Formula  Theory  Conduction offset (film less substrate) [eV]
cubic NaF(100) on a monoclinic BiVO4(010) substrate, lattice match 3  ML-r2SCAN+rVV10 with HSE06 band edges  3.79
cubic KCl(100) on a monoclinic AlNbO4(20-1) substrate, lattice match 2  ML-r2SCAN+rVV10 with HSE06 band edges  1.42
orthorhombic Rh2S3(100) on a hexagonal MoTe2(0001) substrate, lattice match 2  ML-r2SCAN+rVV10 with HSE06 band edges  0.06
trigonal Si3N4(10-10) on a trigonal SiO2(10-10) substrate  ML-r2SCAN+rVV10 with HSE06 band edges  0.80
hexagonal SrAgP(0001) on an orthorhombic CaCl2(010) substrate  ML-r2SCAN+rVV10 with HSE06 band edges  -0.38
hexagonal WSe2(0001) on a rhombohedral MgPdF6(0001) substrate  ML-r2SCAN+rVV10 with HSE06 band edges  0.71
Pnma LaAsTe(101) on I4/mmm BaO2(001)  ML-r2SCAN+rVV10 with HSE06 band edges  -1.02
cubic ScPtSb(100) on a tetragonal MgF2(100) substrate  ML-r2SCAN+rVV10 with HSE06 band edges  -1.35
tetragonal Ba2ZnN2(001) on a tetragonal Ba2SnO4(001) substrate  ML-r2SCAN+rVV10 with HSE06 band edges  -0.71
tetragonal Si3Ge(210) [diamond structure (310)] on a hexagonal WSe2(0001) substrate  ML-r2SCAN+rVV10 with HSE06 band edges  -0.45
cubic ZrOS(110) on a monoclinic Ca3WO6(010) substrate, lattice match 2  ML-r2SCAN+rVV10 with HSE06 band edges  0.57
trigonal ZrSe2(0001) on a tetragonal HgCdTe2(100) [zincblende (110)] substrate  ML-r2SCAN+rVV10 with HSE06 band edges  -0.08